Q: What does ML-r²SCAN+rVV10 with HSE06 band edges give for a rhombohedral KHoS2(10-11)/cubic CaO(100) heterostructure (remark: 4f levels left out)?
A: The valence band offset of KHoS2 with respect to CaO is -0.36 eV.

Q: What does ML-HSE06 + SOC give for an In0.75Al0.25As/In0.25Ga0.75As heterostructure on In0.375Ga0.625As(001) (remark: this method failed a lab check)?
A: The valence band offset of In0.75Al0.25As with respect to In0.25Ga0.75As is -0.04 eV.

Q: What does ML-r²SCAN+rVV10 give for the Ta4Sb3Te9Rh2 (1 1 1) surface in #123?
A: The surface energy σ is 0.77 J/m².

Task: estimate the ML-r²SCAN with HSE06 band edges result for 6H-SiC(0001) contacted by ScRe2 (remark: this method failed a lab check).
Answer: n-SBH 0.68 eV

Task: estimate the ML-r²SCAN+rVV10 result for La6AsV3S2 in C2/m.
Answer: bulk elastic modulus 54 GPa

Q: What does ML-DFT (r2SCAN) give for the LiPtF5 (1 1 0) surface in #15 (from the bulk band edges)?
A: The ionization potential (IP) is 8.82 eV.

Task: estimate the ML-hybrid DFT (HSE06) result for PdAs2 in #15.
Answer: predicted VBM–CBM gap 0.60 eV

Task: estimate the ML-r²SCAN+rVV10 result for monolayer BiOCl on Mo(111).
Answer: rigid work of separation 0.76 J/m²

Q: What does ML-DFT (r2SCAN) give for a-Si-Sc-Ta-O (cation ratio Si:Sc:Ta = 47:27:26) (remark: a learned potential made the glass)?
A: The ΔEf is -3.10 eV/atom.

Q: What does ML-r²SCAN+rVV10 give for Sn5AsSe4 in #87?
A: The predicted VBM–CBM gap is 0.00 eV.

Task: estimate the ML-r²SCAN+rVV10 result for K2Zr(C2O4)3·2H2O in #15.
Answer: bulk elastic modulus 28.8 GPa

Task: estimate the ML-DFT (r2SCAN) result for V2Mn4Y3C3 in C2/c.
Answer: ħω_p 1.35 eV